Within ML-r2SCAN+rVV10, orthorhombic Br₄H₃K₃SZr in Pnma is found to have a hole effective mass mp* of 7 m_0.
orthorhombic CsI₃Zn in Cmc2₁ was studied in ML-r2SCAN+rVV10, where its hole effective mass mp* equals 1.5 m_0.
Within ML-r2SCAN, monoclinic F₅IrZn in C2/c is found to have a hole effective mass mp* of 4 m_0.
Within ML-r2SCAN+U, monoclinic Ca₂FeGe₃H₂O₁₄V₂ in Pm is found to have a hole effective mass mp* of 14 m_0.
Within ML-r2SCAN+rVV10, triclinic F₉KS₂ in P-1 is found to have a hole effective mass mp* of 12 m_0.
rhombohedral Cd₇MgP₁₂Si in R3 (carriers: holes) was studied in ML-HSE06 with spin-orbit coupling where it matters, averaged at 300 K, over all directions, where its ⟨mh*⟩ (HSE06) equals 0.7 m_0.
Within ML-r2SCAN+U, orthorhombic Cr₅O₁₅P₄ in Ibam is found to have a hole effective mass mp* of 22 m_0.
Within ML-r2SCAN+U, triclinic Ca₄CrO₁₂TiV₂ in P-1 is found to have a hole effective mass mp* of 6 m_0.
In6Se3S2 in P21/m was studied in ML-r2SCAN+rVV10, where its hole effective mass mp* equals 0.4 m_0.
Within ML-r2SCAN+U, Fr14Mo8Cl35O7F5 in I4mm is found to have a hole effective mass mp* of 18 m_0.
triclinic C₂CuFeO₆ in P-1 was studied in ML-r2SCAN+U, where its hole effective mass mp* equals 10 m_0.
Pb16HgTh15O48 in P1 was studied in an ML model of a calculation of effective masses (r2SCAN on HSE06's structure, without spin-orbit coupling), where its mean hole effective mass mh* equals 4 m_0.